- ordered WSe₁.₂₅S₀.₇₅ (#160), S vacancy (V_S): ML-r²SCAN+rVV10 with HSE06 band edges (remark: further charges may be stable) (0/-) CTL above the VBM 0.98 eV
- AgCd2AlO4 (I-42m), Mg on Al's site: ML-HSE06 (remark: further charges may be stable) (0/-) CTL above the VBM 0.59 eV
- K₃Bi₃SnS₈ (#166), S vacancy (V_S): ML-r²SCAN+rVV10 with HSE06 band edges (remark: further charges may be stable) (0/-) CTL above the VBM 1.88 eV
- ordered Cd₀.₂₅Zn₀.₇₅S (#121), Pt-for-S substitution (Pt_S): ML-HSE06 (remark: further charges may be stable) (0/-) CTL above the VBM 1.98 eV